| formula | theory | remark | ΔV_th [V] |
|---|---|---|---|
| amorphous SiO2/HfO2 with an oxide layer of 50% Ga and 50% Ti | ML-r2SCAN meta-GGA | a learned potential made the glass; this method failed a lab check; the HfO2 is largely crystalline | 0.046 |
| amorphous SiO2/HfO2 with an oxide layer of 75% Nb and 25% Cs | ML-r2SCAN meta-GGA | a learned potential made the glass; this method failed a lab check; the HfO2 is largely crystalline | -0.782 |
| a-SiO2/a-HfO2 (oxide layer: 75% B + 25% Gd) | ML-r2SCAN meta-GGA | a learned potential made the glass; this method failed a lab check; the HfO2 is largely crystalline | -0.263 |
| a-SiO2/a-HfO2 (oxide layer: 50% Mg + 50% Ho) | ML-r2SCAN meta-GGA | a learned potential made the glass; this method failed a lab check; the HfO2 is largely crystalline | -0.335 |
| amorphous SiO2/HfO2 with an oxide layer of 75% Pa and 25% W | ML-r2SCAN meta-GGA | a learned potential made the glass; this method failed a lab check; the HfO2 is largely crystalline | -0.237 |
| amorphous SiO2/HfO2 with an oxide layer of 75% Sn and 25% B | ML-r2SCAN meta-GGA | a learned potential made the glass; this method failed a lab check; the HfO2 is largely crystalline | -0.041 |
| a-SiO2/a-HfO2 (oxide layer: 50% Nb + 50% Tl) | ML-r2SCAN meta-GGA | a learned potential made the glass; this method failed a lab check; the HfO2 is largely crystalline | -0.640 |
| a-SiO2/a-HfO2 (oxide layer: 75% Al + 25% Sc) | ML-r2SCAN meta-GGA | a learned potential made the glass; this method failed a lab check; the HfO2 is largely crystalline | 0.070 |
| amorphous SiO2/HfO2 with an oxide layer of 75% Be and 25% B | ML-r2SCAN meta-GGA | a learned potential made the glass; this method failed a lab check; the HfO2 is largely crystalline | 0.077 |
| a-SiO2/a-HfO2 (oxide layer: 50% Ca + 50% Ho) | ML-r2SCAN meta-GGA | a learned potential made the glass; this method failed a lab check; the HfO2 is largely crystalline | -0.639 |
| a-SiO2/a-HfO2 (oxide layer: 75% Ac + 25% Ga) | ML-r2SCAN meta-GGA | a learned potential made the glass; this method failed a lab check; the HfO2 is largely crystalline | -0.498 |
| a-SiO2/a-HfO2 (oxide layer: 75% Yb + 25% Lu) | ML-r2SCAN meta-GGA | a learned potential made the glass; this method failed a lab check; the HfO2 is largely crystalline | -0.262 |
| a-SiO2/a-HfO2 (oxide layer: 75% Yb + 25% Ga) | ML-r2SCAN meta-GGA | a learned potential made the glass; this method failed a lab check; the HfO2 is largely crystalline | -0.182 |
| a-SiO2/a-HfO2 (oxide layer: 50% Sn + 50% Nb) | ML-r2SCAN meta-GGA | a learned potential made the glass; this method failed a lab check; the HfO2 is largely crystalline | -0.166 |
| a-SiO2/a-HfO2 (oxide layer: 50% Ac + 50% In) | ML-r2SCAN meta-GGA | a learned potential made the glass; this method failed a lab check; the HfO2 is largely crystalline | -0.459 |
| a-SiO2/a-HfO2 (oxide layer: 50% Ce + 50% W) | ML-r2SCAN meta-GGA | a learned potential made the glass; this method failed a lab check; the HfO2 is largely crystalline | -0.474 |